crystal & space group & functional & plasmonic quality −ε1/ε2 at 633 nm \\
\hline
AuBe2InNiPt17 & Cmc21 & ML-DFT-r2SCAN & 0.61 \\
AlGe6In10 & P-31m & ML-DFT-r2SCAN & 0.47 \\
Y5Rh4Au intermetallic & P4/mmm & ML-DFT-r2SCAN & 0.65 \\
Nb3S6Te2W & Imm2 & ML-DFT-r2SCAN & 0.02 \\
Sr2Ti9Cu6MoPdW39 & P3m1 & ML-DFT-r2SCAN & 0.03 \\
BaCu11GeY2Zn22 & Pmmn & ML-DFT-r2SCAN & 0.67 \\
LaRhGa4Ni2 intermetallic & P-1 & ML-DFT-r2SCAN & 0.13 \\
Sr2Pd3Si & R-3m & ML-DFT-r2SCAN & 0.40 \\
Y3Pt4In7 intermetallic & C2/m & ML-DFT-r2SCAN & 0.46 \\
Al15In2Ag10Au2 intermetallic & I-4m2 & ML-DFT-r2SCAN & 0.65 \\
K2TiAu2 & Immm & ML-r2SCAN+rVV10 & 0.26 \\
Au24B4Ge3Rh10Sr6 & Pm & ML-DFT-r2SCAN & 0.17 \\
V3W3Al2 & Pmm2 & ML-DFT-r2SCAN & 0.00 \\
Cu2AuGa6 intermetallic & C2/m & ML-DFT-r2SCAN & 0.69 \\
Ba8Fe5Ru5Pt8 intermetallic & Imm2 & ML-DFT-r2SCAN & 0.03 \\
PtZnIn intermetallic & P-62m & ML-DFT-r2SCAN & 1.15 \\
Ga2Ni7Pt15Au14 intermetallic & I-4m2 & ML-DFT-r2SCAN & 0.52 \\
MoCr2Al8 intermetallic & C2/m & ML-DFT-r2SCAN & 0.00 \\
Mg2Ag8Zn & Imm2 & ML-DFT-r2SCAN & 3.99 \\
LaPtIn4 intermetallic & Cmcm & ML-DFT-r2SCAN & 0.25 \\
NbRu3Ga2 intermetallic & P4/mmm & ML-DFT-r2SCAN & 0.00 \\
MgCu7 intermetallic & Fm-3m & ML-DFT-r2SCAN & 2.26 \\
Ag8AlCuMg2Pd4 & Immm & ML-DFT-r2SCAN & 1.23 \\
strontium calcium magnesium germanide (Sr3Ca2Mg4Ge9) & P-1 & ML-DFT-r2SCAN & 0.02 \\
LaPdCuZn intermetallic & R3m & ML-DFT-r2SCAN & 0.59 \\
yttrium gold germanide (Y3Au2Ge3) & Cmcm & ML-DFT-r2SCAN & 0.00 \\
gadolinium copper silicide (GdCu2Si2) & I4/mmm & ML-DFT-r2SCAN & 0.02 \\
Al9Fe10Co5 & P4/mbm & ML-DFT-r2SCAN & 0.09 \\
SrSc4Au5 intermetallic & P4/mmm & ML-DFT-r2SCAN & 0.44 \\
Ag5Al2CsLiZn5 & I4/m & ML-DFT-r2SCAN & 0.59 \\
MgZr2Pd2 intermetallic & P4/mbm & ML-DFT-r2SCAN & 0.10 \\
RhInSn & I4/mmm & ML-DFT-r2SCAN & 0.10 \\